Learned estimates of DFT results for real and hypothetical materials:

According to an ML model of a learned potential, amorphous Y0.4Si0.34Al0.26Ox has a ρ_mass of 3.71 g cm⁻³.
According to ML-r2SCAN+U and HSE06, Cu3MnV4O14 in P1 has a high-frequency dielectric constant of 4.46.